Surrogate-model predictions

Task: estimate the ML-predicted DFT-r2SCAN result for arsenic-vacancy-assisted migration of arsenic-site chlorine in GaAs (q = -1).
Answer: migration barrier 2.78 eV

Task: estimate the ML-estimated DFT-r2SCAN result for Cu_i diffusion in ordered ferroelectric HfZrO4 (Pc) (q = +2).
Answer: migration barrier 1.68 eV

Q: What does surrogate DFT-r2SCAN give for nitrogen-vacancy-assisted migration of nitrogen-site cadmium in WC-type TaN (P-6m2)?
A: The migration barrier is 4.78 eV.

Q: What does ML-DFT-HSE06 give for S_i diffusion in zircon-type ZrSiO4 (I41/amd) (q = -2)?
A: The migration barrier is 0.38 eV.